Estimates from a network trained on simulations for real and hypothetical materials (not calculations):

Calculations on C13H12IF3O2 (P2_1, No. 4) with ML-HSE06 yield an estimated band-gap energy of 4.6 eV.